A fitted model's guesses for possibly hypothetical materials (not simulated directly).

- SrMg5As4 [P-3m1], (10-10) surface, from the bulk band edges: ML-DFT (r2SCAN) valence band maximum below the vacuum level 3.8 eV
- Nb in Ti at 650 K: ML-DFT (r2SCAN) grain-boundary segregation free energy ΔG_seg -0.3 eV